formula	theory	remark	Young's modulus (Y) [GPa]
amorphous Ba53Ta24Si23 oxide	ML-r²SCAN+rVV10	a learned potential made the glass	52
a-Sn–Se (18 at.% Sn and 82 at.% Se)	ML-r²SCAN+rVV10	a learned potential made the glass	15